CdO6Sc2Zr [R3], neutral V_O defect, O-rich by ML-DFT-r2SCAN → energy of formation 5.25 eV
lead (001) coating on potassium bromide (110) by ML-r²SCAN+rVV10 with HSE06 band edges → electron Schottky barrier 2.45 eV
AsLaO3 [P2_1/m], La_As defect, in the growth that favours it most by ML-r²SCAN with HSE06 band edges (remark: further charges may be stable) → midgap formation energy 2.14 eV
junction between Sr0.5Pb0.5HfO3 and KTa0.75Nb0.25O3 on SrSnO3(001) by an ML model of a dielectric-dependent hybrid+SOC (remark: this method failed a lab check) → valence-band edge of the first layer above that of the second layer 0.84 eV
hexagonal terbium (10-11) on tetragonal tristrontium silicate (110) by ML-r²SCAN+rVV10 (remark: this method failed a lab check) → ideal work of separation 1.48 J m⁻²
Pb-doped Ag at 400 K by ML-DFT-r2SCAN → grain boundary segregation free energy -0.34 eV
ZrTiMnCoAg2 [P21/m] by ML-r²SCAN+rVV10 → modulus of elasticity in shear 43.5 GPa
BrCuO2Sr2 [R-3m] by ML-DFT-r2SCAN → predicted band gap 2.94 eV
cubic Mo3Ga (111) on trigonal CaZn2P2 (0001) by ML-r²SCAN+rVV10 (remark: this method failed a lab check) → ideal work of separation 3.03 J m⁻²
Cd2O7Ta2 [Cmcm], (010) facet by ML-DFT-r2SCAN → ionisation energy 7.02 eV
AgIn3P2Se2 [P-4m2], Mn_In defect by ML-r²SCAN+rVV10 with HSE06 band edges (remark: further charges may be stable) → acceptor ionization energy (-/0) 0.37 eV
Ba4Ti3O10 [Fmm2], interstitial O by an ML model of the study of a defect (r²SCAN, against HSE06's band edges) (remark: further charges may be stable) → mid-gap defect formation energy in the most favourable chemical-potential limit 2.07 eV
AgBePO4 [P21/c], Be on Ag's site, in the growth that favours it most by ML-r²SCAN with HSE06 band edges (remark: further charges may be stable) → midgap formation energy 2.46 eV
glassy Zr0.88Hf0.12O2 by ML-r²SCAN+rVV10 (remark: a learned potential made the glass) → formation energy per atom (E_form) -3.67 eV/atom
Pb3Sr/a-SiO2 interface by ML-DFT-r2SCAN (remark: a learned potential made the glass) → ideal work of separation with unrelaxed surfaces 0.97 J m⁻²
SrCaGa2Te2As2 [Cc] by ML-r²SCAN+rVV10 (remark: without LO-TO splitting) → highest Γ-point phonon frequency 265 cm⁻¹
NbRh3–zinc oxide (10-10) interface by ML-r²SCAN with HSE06 band edges (remark: this method failed a lab check) → electron Schottky barrier -0.05 eV
Cu3TaTe4 [P-43m], W on Ta's site, in the growth that favours it most by ML-r²SCAN+rVV10 with HSE06 band edges (remark: further charges may be stable) → midgap formation energy 0.53 eV
CdTiN2 [R-3m], Al on Cd's site by ML-r²SCAN with HSE06 band edges (remark: further charges may be stable) → (0/+) charge transition level above the VBM 1.50 eV
cubic scandium nitride (100) on monoclinic magnesium tungstate (010) by ML-r²SCAN+rVV10 (remark: this method failed a lab check) → ideal work of separation 0.82 J m⁻²
Te-doped Ru at 900 K by ML-DFT-r2SCAN → grain boundary segregation free energy -0.99 eV
MnPtZn2 [I4/mmm] by ML-DFT-r2SCAN → modulus of elasticity in shear 56 GPa
glassy Se35Te28Ge20Sb17 by ML-r²SCAN+D3 (remark: a learned potential made the glass) → formation energy per atom (ΔEf) -0.08 eV/atom
amorphous La48Al36Ta16 oxide by ML-DFT-r2SCAN (remark: a learned potential made the glass) → static relative permittivity 18.5
glassy Si0.68H0.32 (ρ = 1.790 g/cm³) by ML-DFT-r2SCAN (remark: a learned potential made the glass) → static relative permittivity 9.8
In21LiSe40Zn8 [P-4] by ML-DFT-HSE06 → predicted band gap 1.67 eV
Ba4Mn8Bi3AsO20 [C2221], neutral Bi vacancy, Bi-rich by ML-r²SCAN+U → energy of formation 2.20 eV
GaLaN [R-3m] by ML-DFT-HSE06 → predicted band gap 0.00 eV
P63mc GaN(10-10) on Cmme Pb2OClF(010) by ML-r²SCAN+rVV10 with HSE06 band edges → valence-band edge of the film above that of the substrate 0.56 eV
Co2Hf3Rh [P4/mmm] by ML-DFT-r2SCAN → bulk modulus B0 167 GPa
AlCd8Ga7P8S8 [P1] by ML-r²SCAN, without spin-orbit coupling, over all directions → me* 0.161 m_e
amorphous B55Ti45 oxynitride with 29% N by ML-r²SCAN+rVV10 (remark: a learned potential made the glass) → formation energy per atom (E_form) -2.30 eV/atom